# Learned estimates of DFT results for possibly hypothetical materials

amorphous ZrO2–ZnO–Al2O3–GeO2 (66.3 mol% ZrO2, 21 mol% ZnO, 10.5 mol% Al2O3, 2.2 mol% GeO2) was studied in ML-r2SCAN+rVV10 (remark: a learned potential made the glass), where its formation energy per atom equals -3.3 eV/atom.

Within ML-r2SCAN+rVV10, the B-terminated rhombohedral MoB2-structured MoB2(0001)–Ga(010) interface (remark: this method failed a lab check) is found to have a separation work of 2.3 J m⁻².

Within ML-HSE06 + spin-orbit coupling, In0.375Al0.1875Ga0.4375As/In0.6875Ga0.3125As on In0.25Al0.75Sb(001) (remark: this method failed a lab check) is found to have a conduction band offset of In0.6875Ga0.3125As with respect to In0.375Al0.1875Ga0.4375As of -0.2 eV.

Ti4ScPt (space group C2/m) was studied in ML-r2SCAN, where its elastic shear modulus equals 62 GPa.

Within ML-r2SCAN+rVV10, bilayer HfZrSe4 (remark: this method failed a lab check) is found to have a work of adhesion (W_ad) of 0.29 J m⁻².

ThRh2Si2 (space group I4/mmm) was studied in ML-r2SCAN, where its estimated band gap E_g equals 0.0 eV.

Within ML-HSE06 + spin-orbit coupling, the junction between Al0.9375Ga0.0625As and AlAs0.8125Sb0.1875 (substrate: GaAs(001)) (remark: this method failed a lab check) is found to have a valence band offset of Al0.9375Ga0.0625As with respect to AlAs0.8125Sb0.1875 of -0.4 eV.

A (113)-oriented surface of Y2Fe4RhB4 (space group Fmmm) was studied in ML-r2SCAN, where its work function Φ equals 3.8 eV.